Learned estimates of DFT results for real and hypothetical materials (not simulated directly):

We ran ML-r²SCAN, quasi-harmonic to first order on InSbO4 (space group P21/c) and found that its αV/3 at 300 K (r2SCAN) is 4.3 ppm/K.
We ran ML-r²SCAN, quasi-harmonic to first order on Co4Ni7Cu (space group P-3m1, #164) and found that its αV/3 at 300 K (r2SCAN) is 11.8 ppm/K.
When CeFe12Si5Rh2 (space group Pm-3, #200) is calculated with ML-r2SCAN, the direction-averaged coefficient of linear thermal expansion (CLTE) at 300 K is 10.3 ppm/K.
When Hf4TiGaPo2Ir (space group I4/mmm, #139) is calculated with ML-r²SCAN, quasi-harmonic to first order, the αV/3 at 300 K (r2SCAN) is 10.1 ppm/K.